Surrogate-model predictions

{"compound": "α-Al2O3", "system": "Be_Al-Si_Al pair", "method": "surrogate HSE06", "neutral binding energy [eV]": 7.13}